Surrogate-model predictions

compound  symmetry  case  functional  result
monoclinic HfO2  P21/c  Ti on Hf's site next to interstitial Ni  estimated HSE06  E_bind for neutral defects (energy released on pairing) 0.58 eV
GaN  -  pair made of a Mn atom occupying a Ga lattice site and a Ba atom occupying a Ga lattice site  ML-HSE06  E_bind for neutral defects (energy released on pairing) 1 eV
α-Al2O3  -  pair made of a Sn atom occupying an Al lattice site and a C atom occupying an O lattice site  surrogate HSE06  E_bind for neutral defects (energy released on pairing) 3.95 eV
β-Ga2O3  -  pair made of a F atom occupying an O lattice site and an Ag atom occupying a Ga lattice site  ML-estimated HSE06  E_bind for Ag_Ga′′ + F_O^• ⇌ (Ag_Ga–F_O)′ (energy released on pairing) 1.5 eV